formula; space group; case; functional; remark; formation energy for E_F in the middle of the band gap [eV]
Bi4Nb2O11; P-1; N replacing O (N(O)), in the growth regime where the defect forms most readily; ML-r2SCAN with HSE06 band edges; further charges may be stable; 2.6
GeSe; Pnma; interstitial H, in the growth that favours it most; ML-r2SCAN+rVV10 with HSE06 band edges; further charges may be stable; 1.6